These calculated values have been blurred a little, so none is exact

Task: estimate the approximate HSE06 result for a Cu_i interstitial beside a zinc atom occupying a silicon site in diamond cubic Si [Fd-3m].
Answer: +1/0 level relative to the VBM 0.11 eV

Q: What does approximate HSE06 give for B at a site normally held by Al next to substitutional Zr on the Al site in wurtzite AlN (remark: some electrons of B_Al–Zr_Al(-2) may be the host's own)?
A: The transition level above valence band (-1/-2) is 5.83 eV.

Task: estimate the approximate HSE06 result for the Re_Mo-Se_S complex in bulk 2H-MoS2.
Answer: (+1/0) level measured from the valence band maximum 0.97 eV

Task: estimate the approximate HSE06 result for a complex of the aluminum vacancy and a hydrogen atom at an interstitial site in sapphire (Al2O3) (remark: the host may rearrange around v_Al–H_i(+2); the host may rearrange around v_Al–H_i(+1)).
Answer: transition level above valence band (+2/+1) 0.9 eV

Task: estimate the approximate HSE06 result for a nearest-neighbor pair of the In vacancy and substitutional S on the As sublattice in CuAu-I ordered InGaAs2 [P-4m2] (an ordered alloy).
Answer: position of the 0/-1 level above the VBM -0.21 eV

Task: estimate the approximate HSE06 result for a V_Zr vacancy in Hf0.5Zr0.5O2 in hafnia's polar orthorhombic form, with Hf and Zr in alternate (001) planes (remark: v_Zr can rearrange into a lower defect).
Answer: transition level above valence band (-2/-4) 1.65 eV

Task: estimate the approximate HSE06 result for the nearest-neighbour pair of substitutional Ca on the Ga site and an interstitial F atom in wurtzite GaN [P63mc] (remark: Ca_Ga–F_i can rearrange into a lower defect).
Answer: (-1/-2) level measured from the valence band maximum 1.68 eV

Q: What does approximate HSE06 give for scandium substituting for silicon beside substitutional chlorine on the carbon sublattice in 4H-SiC?
A: The +2/+1 level relative to the VBM is 2.75 eV.

Q: What does approximate HSE06 give for an Al_C substitution next to P at a C site in C [Fd-3m]?
A: The (+2/+1) level measured from the valence band maximum is 0.07 eV.

Q: What does approximate HSE06 give for the nearest-neighbour configuration of C occupying one N site and Ti at a site normally held by Si in beta-Si3N4 [P63/m]?
A: The ε(+1/0) referenced to the valence band edge is 1 eV.

Q: What does approximate HSE06 give for one Hf atom in place of a host Zr atom in the first coordination shell of Ca on the Zr sublattice in monoclinic ZrO2 (remark: the host may rearrange around Ca_Zr–Hf_Zr(0))?
A: The transition level above valence band (0/-2) is 1.19 eV.

Q: What does approximate HSE06 give for the Sn-on-Zn substitution directly beside a single O vacancy in wurtzite ZnO (remark: Sn_Zn–v_O(+4) may not be converged)?
A: The +4/+2 ionization level above the VBM is 0.33 eV.

Q: What does approximate HSE06 give for the nearest-neighbour configuration of Ge on the Si sublattice and Mg at a site normally held by Si in α-quartz SiO2?
A: The ε(-1/-2) above the valence band maximum is 3.21 eV.

Task: estimate the approximate HSE06 result for a H_i interstitial beside the O vacancy in rutile GeO2 (remark: the atom fills the vacancy).
Answer: transition level above valence band (+3/+1) 1.99 eV

Task: estimate the approximate HSE06 result for a vacancy left by a missing Ga atom as a nearest neighbour of a vacancy on the O sublattice in crystalline InGaZnO4, with Ga and Zn ordered in rows (remark: the host may rearrange around v_Ga–v_O(+2); a lower state of v_Ga–v_O(+2) may be missing).
Answer: thermodynamic +2/0 level above the valence band 0.88 eV

Q: What does approximate HSE06 give for C on the O sublattice as a nearest neighbour of one Ge atom in place of a host Ga atom in β-Ga2O3 [C2/m]?
A: The (0/-1) level measured from the valence band maximum is 3.75 eV.

Task: estimate the approximate HSE06 result for Ta on Hf's site next to Zr on Hf's site in polar orthorhombic HfO2.
Answer: -1/-3 level relative to the VBM 5.45 eV

Q: What does approximate HSE06 give for N on the O sublattice paired with a single Si atom replacing La at nearest-neighbour distance in hexagonal La2O3 (remark: N_O–Si_La(+5) may not be converged)?
A: The transition level above valence band (+5/+3) is 2.04 eV.

Q: What does approximate HSE06 give for a N atom occupying an O site paired with Si in place of one Sc atom in cubic Sc2O3?
A: The transition level for 0/-2 relative to the VBM is 4.82 eV.

Task: estimate the approximate HSE06 result for P substituting for Si paired with the Si vacancy in zinc-blende SiGe [F-43m] (an ordered alloy) (remark: P_Si–v_Si(+1) can rearrange into a lower defect; P_Si–v_Si can rearrange into a lower defect).
Answer: transition level above valence band (+1/0) 0.64 eV

Task: estimate the approximate HSE06 result for a complex of Cd at a Ga site and a P vacancy in zinc-blende GaP.
Answer: (+2/0) level measured from the valence band maximum 0.75 eV

Task: estimate the approximate HSE06 result for N on O's site next to W on In's site in cubic In2O3.
Answer: transition level above valence band (+4/+2) 0.53 eV

Task: estimate the approximate HSE06 result for As replacing an In atom in zinc-blende InP.
Answer: +1/0 charge-state transition energy above the VBM 1.15 eV

Q: What does approximate HSE06 give for a single Se atom replacing As with Sn at a site normally held by Ga as its nearest neighbour in zinc-blende GaAs [F-43m]?
A: The location of ε(+2/0) above the valence band edge is 0.64 eV.

Q: What does approximate HSE06 give for aluminum substituting for silicon paired with lanthanum in place of one zirconium atom in ZrSiO4 [I41/amd]?
A: The -1/-2 level relative to the VBM is 0.59 eV.

Q: What does approximate HSE06 give for Na at a Zn site beside Ag in place of one Zn atom in zinc-blende ZnS (remark: the host may rearrange around Ag_Zn–Na_Zn(+1))?
A: The transition level above valence band (+1/0) is -0.26 eV.

Q: What does approximate HSE06 give for F in place of one O atom next to a La vacancy in rhombohedral LaAlO3?
A: The -1/-2 level, VBM-referenced is 0.19 eV.

Task: estimate the approximate HSE06 result for a complex of a V_Se vacancy and a missing Zn atom in zinc-blende ZnSe.
Answer: transition level above valence band (+1/0) -0.13 eV

Q: What does approximate HSE06 give for a complex of substitutional Al on the Y sublattice and Hf at an Y site in cubic Y2O3?
A: The +1/0 level relative to the VBM is 4.73 eV.